Estimated by a model fitted to DFT

formula  theory  remark  ideal work of separation [J/m^2]
Pb(001) in contact with TiB(210)  ML-predicted r²SCAN+rVV10  this method has passed no lab check, and failed one on pairs that react  1.8